Machine-learning estimates, not calculations

Compound, Space group, Case, Method, Eb for Ta(Hf)× + Ti(Hf)′ -> (Ta(Hf)–Ti(Hf))′ (isolated defects minus complex) [eV]
HfZrO4, Pc, "Ta on Hf's site next to Ti on Hf's site, an ordered alloy", ML-predicted HSE06 hybrid DFT, 0.14